Machine-learning estimates, not calculations

| Compound | Space group | System | Theory | Remark | Result |
|---|---|---|---|---|---|
| SiGe, ordered as zinc blende (the real alloy is random) | - | nearest-neighbor pair of a vacant Si site and Al substituting for Si | ML-predicted HSE06 | shallow levels aren't counted | -2/-3 ionization level above the VBM 1.06 eV |
| HfZrO4 | Pc | complex of arsenic in place of one oxygen atom and magnesium replacing a hafnium atom, an ordered alloy | ML-HSE06 | - | neutral complex dissociation energy 4.31 eV |
| β-Si3N4 | - | first-neighbour pair formed by one Ta atom in place of a host Si atom and the Ti-on-Si substitution | estimated HSE06 | shallow levels aren't counted | location of ε(+1/0) above the valence band edge 2.71 eV |
| diamond cubic Si | - | interstitial Li next to interstitial Mn | ML-HSE06 | - | fixed-charge binding energy (q = +1) 0.3 eV |